Estimates from a network trained on simulations for real and hypothetical materials

* lead zirconate/lanthanum scandate interface on a (001) Sr0.5Pb0.5Zr0.25Sn0.75O3 substrate: an ML model of a dielectric-dependent hybrid with spin–orbit coupling (remark: this method failed a lab check) valence band offset Ev(PbZrO3) − Ev(LaScO3) 0.80 eV
* β-Al0.25Ga1.75O3/β-Al0.5In0.5GaO3 on β-Al0.75In0.5Ga0.75O3(−201): an ML model of a dielectric-dependent hybrid with spin–orbit coupling (remark: this method failed a lab check) valence band offset Ev(β-Al0.25Ga1.75O3) − Ev(β-Al0.5In0.5GaO3) -0.30 eV
* β-AlGaO3/β-Al0.75Ga1.25O3 interface on a (001) β-Al0.5In0.5GaO3 substrate: an ML model of a dielectric-dependent hybrid with spin–orbit coupling (remark: this method failed a lab check) valence band offset Ev(β-AlGaO3) − Ev(β-Al0.75Ga1.25O3) -0.04 eV
* PbSnO3/CaSnO3 on NaTa0.25Nb0.75O3(001): an ML model of a dielectric-dependent hybrid with spin–orbit coupling (remark: this method failed a lab check) valence band offset Ev(PbSnO3) − Ev(CaSnO3) 1.36 eV